Estimated by a model fitted to DFT

R-3m Bi4Se3(0001) on Fm-3m Th(111)
functional: ML-estimated r2SCAN+rVV10
work of separation W_sep: 2.1 J/m²

hexagonal NbN (101̄0) with a MnGa (001) overlayer
functional: ML-estimated r2SCAN+rVV10
work of separation W_sep: 3.2 J/m²

Ti₂GaN (0001) with a Mo (111) overlayer
functional: ML-estimated r2SCAN+rVV10
work of separation W_sep: 4.4 J/m²

Ba₃SiO₅ (110) with a SnO (001) overlayer
functional: ML-estimated r2SCAN+rVV10
work of separation W_sep: 0.5 J/m²